Properties predicted by machine learning for known or invented materials:

Task: estimate the ML-DFT (r2SCAN) result for NaSc2Ag4O5 (Cmcm).
Answer: bare plasma frequency ωpl 2.59 eV

Q: What does ML-hybrid DFT (HSE06) give for a cadmium-on-barium antisite defect in monoclinic Ba11Cd6Sb12 (C2/m, monoclinic) (remark: further charges may be stable)?
A: The (0/+) donor level above the valence band is 0.01 eV.

Task: estimate the ML-r2SCAN+rVV10 result for P4/mmm TiAl(001) on Fm-3m CaS(100), fit 2 (remark: this method failed a lab check).
Answer: work of separation 1.28 J/m2

Q: What does ML-r2SCAN+rVV10 give for the tetragonal LiRhS2 (110) surface (I-42d, tetragonal)?
A: The valence band maximum below the vacuum level is 5.40 eV.

Q: What does ML-DFT (r2SCAN) give for orthorhombic NTa3Pt2 (Fmm2, orthorhombic)?
A: The incompressibility is 280 GPa.

Task: estimate the ML-r2SCAN+rVV10 result for orthorhombic Ba(OH)2·H2O (Pmc2_1, orthorhombic).
Answer: hole effective mass mp* 4.7 mₑ

Q: What does ML-r2SCAN+rVV10 give for In11Se16 (P-4m2)?
A: The estimated bandgap is 0.00 eV.

Q: What does ML-hybrid DFT (HSE06) give for the antimony vacancy in trigonal CaMg2Sb2 (P-3m1, trigonal) (remark: further charges may be stable)?
A: The (−/0) acceptor level above the valence band is 1.40 eV.

Q: What does ML-DFT (r2SCAN) give for the cubic Ca4RhIn (110) surface (F-43m, cubic)?
A: The work function φ is 2.87 eV.

Task: estimate the ML-r2SCAN+rVV10 result for I4/mmm In(110) on Pa-3 RuSe2(100) (remark: this method failed a lab check).
Answer: work of separation 1.28 J/m2

Task: estimate the ML-r2SCAN+rVV10 result for tetragonal Tb4InSe3 (I4/mmm, tetragonal) (remark: 4f levels left out).
Answer: estimated bandgap 0.00 eV

Task: estimate the ML-r2SCAN+U result for orthorhombic CuNb2ZrO6 (Pmc2_1, orthorhombic).
Answer: enthalpy of formation -2.71 eV atom⁻¹

Q: What does ML-r2SCAN+D3 give for amorphous Ge23Sb22Si5Te36S14 (remark: a learned potential made the glass)?
A: The estimated band gap excluding tail states is 1.14 eV.

Q: What does ML-r2SCAN+rVV10 give for the orthorhombic KBaVO4 (101) surface (Pnma, orthorhombic)?
A: The valence band maximum below the vacuum level is 5.29 eV.

Task: estimate the ML-DFT (r2SCAN) result for monoclinic MnRbGa2Ti2O6 (C2, monoclinic).
Answer: enthalpy of formation -2.34 eV atom⁻¹

Task: estimate the ML-r2SCAN+rVV10 result for an YPt3(110) (Pm-3m)/GdTaO4(010) (P2/c) stack (remark: this method failed a lab check).
Answer: work of separation 1.33 J/m2

Task: estimate the ML-DFT (r2SCAN) result for orthorhombic CdMgSe2 (Pmc2_1, orthorhombic) (at 300 K).
Answer: isotopically pure κph 5.8 W/(m·K)

Task: estimate the ML-DFT (r2SCAN) result for amorphous Ge9Sb16Se44Te31 (remark: a learned potential made the glass).
Answer: static dielectric constant 22.3

Q: What does ML-DFT (r2SCAN) give for cubic Th2Ti2BeIn6Tc (Fm-3m, cubic)?
A: The incompressibility is 95 GPa.

Task: estimate the ML-DFT (r2SCAN) result for orthorhombic InAu2Ti6 (Immm, orthorhombic).
Answer: estimated bandgap 0.00 eV

Q: What does ML-DFT (r2SCAN) give for the tetragonal La2MgZn4Ge3 (112) surface (P-4m2, tetragonal)?
A: The work function φ is 3.81 eV.

Q: What does ML-r2SCAN with HSE06 band edges give for a silver-on-fluorine antisite defect in trigonal Ag2PdF6 (P-31m, trigonal) (remark: further charges may be stable)?
A: The (0/+) donor level above the valence band is 1.08 eV.

Q: What does ML-r2SCAN+rVV10 with HSE06 band edges give for Fm-3m YSb(100) on I4/mmm Ba3In2O6(001) (remark: this method failed a lab check)?
A: The electron injection barrier is -0.30 eV.

Q: What does ML-r2SCAN with HSE06 band edges give for a zinc interstitial in rhombohedral ZnSnO3 (R3c, rhombohedral) (remark: further charges may be stable)?
A: The (0/+) donor level above the valence band is 3.15 eV.

Q: What does ML-DFT (r2SCAN) give for the Cd impurity in Pt at T = 500 K?
A: The GB segregation free energy is -0.22 eV.

Task: estimate the ML-DFT (r2SCAN) result for hexagonal Hf2InC (P6_3/mmc, hexagonal).
Answer: modulus of elasticity in shear 104 GPa

Task: estimate the ML-DFT (r2SCAN) result for the rhombohedral TiGeF6 (01-12) surface (R-3, rhombohedral).
Answer: surface energy σ 0.10 J/m2

Q: What does ML-DFT (r2SCAN) give for the neutral nitrogen vacancy in triclinic SrScZrN3 (P-1, triclinic) (N-rich)?
A: The formation energy is 3.27 eV.

Q: What does ML-DFT (r2SCAN) give for amorphous Y0.37Al0.35Si0.28O1.64 (remark: a learned potential made the glass)?
A: The E_form is -3.34 eV atom⁻¹.

Q: What does ML-r2SCAN with HSE06 band edges give for InAlP2(001) with a NbB overlayer (remark: this method failed a lab check)?
A: The electron injection barrier is 1.11 eV.

Q: What does ML-r2SCAN+U and HSE06 give for orthorhombic Sr3Ca3Ni2O8 (Pmmn, orthorhombic)?
A: The high-frequency dielectric constant is 3.76.

Q: What does ML-DFT (r2SCAN) give for orthorhombic Co2NiPd (Ama2, orthorhombic)?
A: The modulus of elasticity in shear is 78 GPa.